RbSc(SO4)2 in P-3m1 by ML-DFT (r2SCAN) → hole mass 5.2 m_e
C17H16N2O3 in P-1 by ML-r2SCAN+rVV10 → hole mass 9.9 m_e
K₃GdBr₆ in C2 by ML-r2SCAN+rVV10 → hole mass 6.7 m_e
Fr₂CsBiF₆ in Fm-3m by ML-DFT (r2SCAN) → hole mass 2.13 m_e
C₄H₈N₂O₅ in Pnma by ML-r2SCAN+rVV10 → hole mass 7.1 m_e
Tl3HgMg2F9 in P-3m1 by ML-DFT (r2SCAN) → hole mass 2.63 m_e
Ni₈Rh₁₅ZrO₃₂ in P1 by ML-r2SCAN+U → hole mass 7.7 m_e
YCuMgS₃ in P2₁/m by ML-DFT (r2SCAN) → hole mass 1.18 m_e
Tl₂CaCu(NO₂)₆ in Fmmm by ML-DFT (r2SCAN) → hole mass 2.45 m_e
Ca₂Hf₂Re₂MoO₁₆ in P2₁ by ML-DFT (r2SCAN) → hole mass 12.4 m_e
BaZr₂NbCu₃O₉ in P2₁ by ML-DFT (r2SCAN) → hole mass 5.5 m_e
Ca₅As₂O₂ in Ima2 by ML-HSE06 with spin-orbit coupling where it matters, averaged at 300 K, over all directions → average hole effective mass (HSE06) 0.57 m_e
C₁₈H₁₂O₄Fe₄ in P2₁2₁2₁ by ML-r2SCAN+rVV10 → hole mass 24.0 m_e
KTe₂O₆F₂ in P2₁/c by ML-DFT (r2SCAN) → hole mass 6.6 m_e
Cu₃AlO₆ in R-3m by ML-DFT (r2SCAN) → hole mass 2.63 m_e
AgCuCdS₂ in P2/c by ML-r2SCAN+rVV10 → hole mass 0.75 m_e
zinc orthotitanate in R-3 by ML-DFT (r2SCAN) → hole mass 5.2 m_e
La2BiV2O8(PO4) in P-42m by ML-DFT (r2SCAN) → hole mass 2.73 m_e
C₁₀H₈F₃NO in P-1 by ML-r2SCAN+rVV10 → hole mass 9.7 m_e
GeV₂F₁₂ in R-3 by ML-DFT (r2SCAN) → hole mass 23.5 m_e
Ge₂O₃ in P2₁/c by ML-DFT (r2SCAN) → hole mass 1.49 m_e
NbV₃O₁₀ in P4/n by ML-r2SCAN+U → hole mass 2.76 m_e
AlInTeSBr₈ in P2₁/c by ML-r2SCAN+rVV10 → hole mass 6.3 m_e
monoclinic terbium oxyhydroxide by ML-DFT (r2SCAN) → hole mass 1.51 m_e
CaLa2ZrO6 in R-3 by ML-DFT (r2SCAN) → hole mass 1.97 m_e
SnH₁₅C₆SN₂O₃ in P-1 by ML-r2SCAN+rVV10 → hole mass 6.8 m_e
KSn(SO₄)F in P-1 by ML-DFT (r2SCAN) → hole mass 1.40 m_e
Ga2Sn2O7 in P21/c by ML-DFT (r2SCAN) → hole mass 3.5 m_e
Ba₃U₂SbO₉ in C2/m by ML-r2SCAN+U → hole mass 4.0 m_e
ScAuS₂ in R-3m by ML-r2SCAN+rVV10 → hole mass 0.52 m_e
C5H4BaN2O5 in P1 by ML-r2SCAN+rVV10 → hole mass 7.7 m_e
GaO₂ in R-3m by ML-r2SCAN+U+rVV10 → hole mass 2.63 m_e